Estimated by a model fitted to DFT

compound & theory & remark & result \\
\hline
P6/mmm MgB2(10-11) on P6/mmm YCu5(0001) & ML-estimated r2SCAN+rVV10 & - & separation work 2.8 J m-2 \\
rhombohedral Ni3Se2(10-11) deposited on tetragonal CoGa3(001) & ML-estimated r2SCAN+rVV10 & - & separation work 2.13 J m-2 \\
orthorhombic NiGe(001) deposited on orthorhombic Mo2C(010) & ML-estimated r2SCAN+rVV10 & - & separation work 3.43 J m-2 \\
tetragonal CuMnAs(100) deposited on hexagonal ZnS(10-10) [4H polytype] & ML-estimated r2SCAN+rVV10 & this method failed a lab check: work of separation & separation work 1.16 J m-2 \\
Pt3Sn(111) on CeO2(110) (fluorite structure) & ML-estimated r2SCAN+rVV10 & this method failed a lab check: a work of adhesion's change between two substrates & ideal work of separation (W_sep) 1.11 J m-2 \\
Ca(111)/HfSiO4(100) interface & ML-estimated r2SCAN+rVV10 & this method failed a lab check: a work of adhesion's change between two substrates & ideal work of separation (W_sep) 1.34 J m-2 \\
cubic RuAl(100) deposited on fcc Rh(111) & ML-estimated r2SCAN+rVV10 & - & separation work 4.87 J m-2 \\
cubic LaMg(100) deposited on hexagonal Hf(10-11) & ML-estimated r2SCAN+rVV10 & - & separation work 2.22 J m-2 \\